CaAl2Te4 (P4/nbm), Mn on Ca's site, in the growth that favours it most by ML-r2SCAN+rVV10 with HSE06 band edges (remark: further charges may be stable) => formation energy ΔEf with the Fermi level at the center of the bandgap 0.53 eV